Estimated by a model fitted to DFT

| Formula | Symmetry | System | Theory | Remark | Acceptor ionization energy (0/-) [eV] |
|---|---|---|---|---|---|
| alpha-quartz SiO2 | No. 154 | Cu in an interstitial position next to vanadium in an interstitial position | ML-predicted HSE06 | shallow levels aren't counted | 6.93 |